Li3Cd4VS8 (P-4) by an ML model of a calculation of effective masses (r2SCAN on HSE06's structure, without spin-orbit coupling) => ⟨m<sub>h</sub>*⟩ 1.53 m_0
film of Au<sub>3</sub>Zn on a-HfO<sub>2</sub> by ML-r²SCAN (remark: a learned potential made the glass; this method failed a lab check) => effective work function 4.34 eV
amorphous Sb23Ga9Al9Se59 by ML-HSE06 (remark: a learned potential made the glass) => estimated energy gap excluding band tails 2.14 eV
monolayer TiS<sub>3</sub>/Rh (111) by ML-r2SCAN+rVV10 with HSE06 band edges (remark: this method failed a lab check) => Φ<sub>Bn</sub> 0.21 eV
Mo2C on Si(001) by ML-r2SCAN with HSE06 band edges (remark: this method failed a lab check) => Φ<sub>Bn</sub> 0.48 eV
fcc Ag (110) contact on orthorhombic InGaN<sub>2</sub> (010) [wurtzite (10-10)] by ML-r2SCAN+rVV10 with HSE06 band edges (remark: this method failed a lab check) => Φ<sub>Bn</sub> 0.36 eV
interface of InGaAs (In fraction 0.25) with InAlAs (In fraction 0.0625) grown on GaAs(001) by ML-HSE06+SOC (remark: this method failed a lab check) => valence-band offset (In<sub>0.25</sub>Ga<sub>0.75</sub>As minus In<sub>0.0625</sub>Al<sub>0.9375</sub>As) 0.60 eV
mercury gold sulfide HgAuS (C2/m), (001) face, from the bulk band edges by ML-HSE06 => E<sub>vac</sub> − E<sub>VBM</sub> 5.67 eV
Cs2NaSbBr6 (Fm-3m) by ML-HSE06 => estimated band gap 3.25 eV
Sc2W7 (I4/mmm) by ML-GGA-PBEsol => formation energy per atom 0.06 eV atom⁻¹
Au5Sn on Ge(111) by ML-r²SCAN => interface energy 0.23 J/m^2
zircon-type TaBO<sub>4</sub> (100)/cubic CdS (110) by ML-r2SCAN+rVV10 with HSE06 band edges => valence-band offset (TaBO<sub>4</sub> minus CdS) -2.11 eV
calcium radium fluoride Ca<sub>3</sub>RaF<sub>8</sub> (Pm-3m) by ML-r²SCAN => formation energy per atom -3.92 eV atom⁻¹
amorphous Ta<sub>0.8</sub>Nb<sub>0.2</sub>O<sub>x</sub> by ML-r2SCAN+rVV10 (remark: a learned potential made the glass) => density (d) 6.77 g/cm³
V2O3(SeO4)2 (C2/c), Si on V's site by ML-HSE06 (remark: further charges may be stable) => charge-state transition level (0/-) referenced to the VBM 3.26 eV
Ag2NiIrB (Imm2) by ML-r²SCAN => K<sub>0</sub> 172 GPa